Estimates, from a fitted model

For each compound: ML-estimated lattice constant a [Å]; ML-estimated Debye temperature Θ_D [K]
Rb2GeAs2S6 (No. 147), 7.94 193
Co3HfN4 (No. 225), 4.950 452
BiEr2C2 (No. 139), 3.988 235
W3Ba4NaO (No. 140), 10.47 144
SnMgSb2 (No. 225), 6.64 212
In0.1Ni3Sn0.9 (No. 221), 3.951 376
Pd2Au (No. 227), 4.386 232
Sb4S3 (No. 166), 4.074 209